Estimated by a model fitted to DFT

At the ML-predicted r2SCAN+rVV10 level, Fm-3m Cu(100) on Pm-3m K3OI(110) (remark: this method failed a lab check: work of separation) shows a work per unit area to separate the interface into two free surfaces of 0.4 J m-2.